Estimates, from a fitted model

# ML-estimated Poisson coefficient; ML-estimated Debye θ [K]
La0.8Sm1.2HoNbO7 0.27, 420
MnLi₃KO₄ 0.26, 512
ZrHfInN [Fm-3m] 0.26, 361
tetragonal BaFe₁.₉₆Co₀.₀₄As₂ [#139] 0.26, 294
RbSi3 0.25, 304
Hg₅Ga₂CdTe₄Se₅ 0.31, 154
RbSi3NbO9 0.24, 479
Ti₂Zr₂.₇F₀.₃ 0.33, 279
Ba₈FeB₈Mo₂ 0.26, 196
InTi₄N₃ 0.23, 611
Ca₀.₄₂Ni₄Ge₇.₁Sn₄.₉ 0.29, 301
Ti₂Hf 0.31, 286
Fe₃Cr₂Cl₁₂ 0.26, 215
TbNaO₂ 0.24, 430
Na3Sn2PSe8 0.30, 161
MnGeBr₂ 0.31, 162
tetragonal B₂GeW₅ [#140] 0.28, 404
tin ditelluride 0.29, 153
C₀.₂₇₃Pt₀.₆₃₇Zr 0.33, 246
B2Sb [P63/mmc] 0.21, 444
FeEr₃S₆ 0.30, 279
F₂ 0.27, 157
Si4Mo 0.18, 714
In₄Ni₃ 0.30, 293
Ti₃Al₁.₁C₁.₆₅₆N₀.₁₄₄ 0.18, 732
LaAlFe4 0.31, 323
La2EuNbO7 0.28, 393
AlTi₃N 0.26, 548
InMn₂B₂ 0.21, 457
tetragonal Pd₉NdSb₄ [#140] 0.38, 209
orthorhombic La₀.₅TaAl₂.₅O₇ [#20] 0.29, 539
Hg₃Al₂Dy₂SrS₁₀ 0.29, 230